{"formula": "Ag1 Ca6 Pd5", "sg": "Cmmm", "xc": "ML-r2SCAN meta-GGA", "lowest plasma frequency [eV]": 4.24}
{"formula": "La4 Li1 Pt3", "sg": "Pmm2", "xc": "ML-r2SCAN meta-GGA", "lowest plasma frequency [eV]": 3.04}